Machine-learning estimates (not calculations).

We ran ML-r2SCAN+rVV10 on the CoIn$_{3}$B$_{8}$Sb$_{12}$(32-3) surface in #1 and found that its surface energy per unit area is 0.87 J m-2.
When LaNi3 on ZnO(000-1) is calculated with ML-r2SCAN with HSE06 band edges (remark: this method failed a lab check), the n-type barrier height is -0.11 eV.
When BiSr$_{24}$Al$_{23}$O$_{24}$N$_{24}$ in #8 is calculated with ML-DFT (r2SCAN), the enthalpy of formation is -2.20 eV per atom.
When Ti$_{2}$PtBe$_{2}$ intermetallic in #127 is calculated with ML-DFT (r2SCAN), the enthalpy of formation is -0.63 eV per atom.
When Y$_{3}$InO$_{6}$ (yttrium indium oxide) in #148 is calculated with ML-r2SCAN+U, with HSE06's ε∞, the static relative permittivity is 11.5.
When melt-quenched amorphous Ag$_{4}$Ge$_{85}$As$_{11}$ is calculated with ML-r2SCAN+rVV10 (remark: a learned potential made the glass), the per-atom formation energy is 0.21 eV per atom.
We ran ML-r2SCAN+rVV10 on the single-layer PdSe$_{2}$/In(001) interface and found that its unrelaxed work of separation W$_{sep}$ is 0.68 J m-2.
We ran ML-DFT (r2SCAN) on Na$_{5}$MoO$_{4}$N in #36 and found that its static relative permittivity is 7.3.
When CaSnVF$_{6}$ (calcium tin vanadium fluoride) in #163 is calculated with ML-hybrid DFT (HSE06), the predicted band-gap energy is 2.94 eV.
We ran ML-r2SCAN+rVV10 on melt-quenched amorphous C$_{59}$H$_{41}$ (at.%, 2.788 g/cc) (remark: a learned potential made the glass) and found that its per-atom formation energy is 0.31 eV per atom.
When the SiSb$_{2}$(001) surface in #14 is calculated with ML-DFT (r2SCAN), the surface energy per unit area is 0.12 J m-2.
We ran ML-DFT (r2SCAN) on Mg$_{15}$Cu$_{2}$Bi$_{3}$Ir$_{8}$Rh$_{12}$ in #123 and found that its predicted band-gap energy is 0.00 eV.
We ran ML-r2SCAN with HSE06's shift on amorphous Ta59La38P3 oxide (remark: a learned potential made the glass; this method failed a lab check) and found that its predicted optical band gap (Tauc) is 5.00 eV.
We ran ML-r2SCAN+rVV10 on melt-quenched amorphous (ZnO)$_{0.494}$(ZrO$_{2}$)$_{0.382}$(In$_{2}$O$_{3}$)$_{0.124}$ (remark: a learned potential made the glass) and found that its per-atom formation energy is -2.46 eV per atom.
We ran ML-DFT (r2SCAN) on melt-quenched amorphous Si$_{0.51}$La$_{0.36}$Zr$_{0.13}$O$_{1.511}$N$_{0.206}$ (remark: a learned potential made the glass) and found that its dielectric constant κ (static) is 14.3.
We ran ML-r2SCAN+rVV10 on Fm-3m Ar(111) on P-3m1 SnSe2(0001) (remark: this method failed a lab check) and found that its W$_{sep}$ is 0.14 J m-2.
We ran ML-DFT (r2SCAN) on a (310)-oriented surface of Ba$_{3}$La$_{2}$Sb$_{4}$ (barium lanthanum antimonide) in #15 and found that its surface energy per unit area is 0.54 J m-2.
When the interface between Ni(001) and calcite-structured CaCO$_{3}$(10−14) is calculated with ML-r2SCAN+rVV10 with HSE06 band edges, the n-type barrier height is 3.57 eV.
When Na$_{2}$DyWO$_{4}$(AsO$_{4}$) in #73 is calculated with ML-DFT (r2SCAN), the electron effective mass m* is 1.54 mₑ.
We ran ML-DFT (r2SCAN) on LiNiGa$_{2}$ intermetallic in #225 and found that its enthalpy of formation is -0.35 eV per atom.
When Nb$_{2}$O$_{5}$ (diniobium pentoxide) in #148 is calculated with ML-r2SCANh, the high-frequency relative permittivity is 4.63.
We ran ML-r2SCAN with HSE06 band edges on Ca5Au2 on InAlAs2(001) (remark: this method failed a lab check) and found that its n-type barrier height is 0.12 eV.
When amorphous Ga0.6Zr0.4O1.7 on Si is calculated with ML-r2SCAN with hybrid band edges (remark: a learned potential made the glass; this method failed a lab check), the electron tunneling barrier is 0.49 eV.
When Pb$_{2}$OSe in #59 is calculated with ML-r2SCAN+rVV10, the bulk elastic modulus is 38.8 GPa.
When melt-quenched amorphous (TiO$_{2}$)$_{0.57}$(SnO$_{2}$)$_{0.43}$ is calculated with ML-r2SCAN+rVV10 (remark: a learned potential made the glass), the Young's modulus is 124 GPa.
We ran ML-DFT (r2SCAN) on Mg$_{2}$Fe$_{4}$Si$_{2}$O$_{11}$ in #7 (T = 300 K) and found that its monoisotopic lattice thermal conductivity is 5.3 W m⁻¹ K⁻¹.
When the Mo$_{3}$Ga/Si(111) interface is calculated with ML-DFT (r2SCAN), the specific interfacial energy is 0.96 J m-2.
We ran ML-r2SCAN+rVV10 on Y$_{8}$Sn$_{3}$F$_{4}$Se in #166 and found that its bulk elastic modulus is 71 GPa.
When the interface between Pd(111) and B-terminated aluminium diboride-structured AlB$_{2}$(0001) is calculated with ML-r2SCAN+rVV10 (remark: this method failed a lab check), the W$_{sep}$ is 4.11 J m-2.
We ran ML-DFT (r2SCAN) on a (10-11)-oriented surface of SrAu$_{2}$Zn$_{3}$ intermetallic in #191 and found that its workfunction is 3.75 eV.
When the (010) surface of MnCr2Se4 in C2/m is calculated with ML-DFT (r2SCAN), the HCOO adsorption energy using the regularized-restored SCAN (r²SCAN) functional is -1.76 eV.
When SrWO$_{4}$(001) on CaCrO$_{4}$(101) is calculated with ML-r2SCAN+rVV10 (remark: this method failed a lab check), the W$_{sep}$ is 0.75 J m-2.